# Predictions of a model fitted to DFT for possibly hypothetical materials (not calculations)

With ML-r²SCAN, we obtain for HfCu2O5 (#44) (at 300 K) a κ_L (isotopically pure) of 6.5 W/m·K.